Estimated by a model fitted to DFT

ML-r2SCAN+rVV10 run on Pnma Nb2C (011)/I4_1/amd Sn (110) finished: work of separation W_sep = 2.33 J/m²
ML-r2SCAN+rVV10 run on Fm-3m NdTe (100)/Pnma SrY2O4 (001) (remark: this method failed a lab check: work of separation) finished: work of separation W_sep = 0.91 J/m²
ML-r2SCAN+rVV10 run on Pm-3m LaSn3 (110)/P-3m1 AgScSe2 (10-10) (remark: this method failed a lab check: work of separation) finished: work of separation W_sep = 1.23 J/m²
ML-r2SCAN+rVV10 run on Pm-3m TiIr3(100) on Ima2 Sr2In2O5(100) (remark: this method failed a lab check: work of separation) finished: work of separation W_sep = 2.97 J/m²